Surrogate-model predictions

Task: estimate the ML-HSE06 result for Li at a site normally held by Al paired with Zr occupying one Al site at nearest-neighbour distance in α-Al2O3 in R-3c (remark: shallow levels aren't counted).
Answer: 0/-1 charge-state transition energy above the VBM 1.09 eV

Q: What does ML-estimated HSE06 give for the Li_i defect paired with the Cl interstitial at nearest-neighbour distance in cubic Sc2O3 (remark: shallow levels aren't counted)?
A: The transition level above valence band (+3/+2) is 0.15 eV.

Q: What does surrogate HSE06 give for the first-neighbour pair formed by substitutional Y on the Hf site and the Si vacancy in hafnon (HfSiO4) (remark: shallow levels aren't counted)?
A: The -1/-2 ionization level above the VBM is 2.55 eV.

Q: What does surrogate HSE06 give for carbon substituting for zirconium next to a hydrogen atom at an interstitial site in HfZrO4 in Pc (an ordered alloy) (remark: shallow levels aren't counted)?
A: The thermodynamic charge transition level (+2/+1) from the valence band is 0.72 eV.

Q: What does ML-estimated HSE06 give for K on Ge's site next to interstitial Cu in quartz-type GeO2 (remark: shallow levels aren't counted)?
A: The ε(0/-1) above the valence band maximum is 2.34 eV.

Task: estimate the surrogate HSE06 result for Br on the O site paired with a vanadium interstitial in β-gallium oxide (remark: shallow levels aren't counted).
Answer: transition level above valence band (+2/+1) 3.52 eV

Q: What does estimated HSE06 give for the O_C-Ru_C pair in 4H-SiC in P63mc (remark: shallow levels aren't counted)?
A: The transition level above valence band (+4/+3) is 0.79 eV.

Q: What does ML-HSE06 give for Sr at a site normally held by Hf directly beside Mo substituting for Hf in monoclinic HfO2 in P21/c (remark: shallow levels aren't counted)?
A: The location of ε(+2/0) above the valence band edge is 0.72 eV.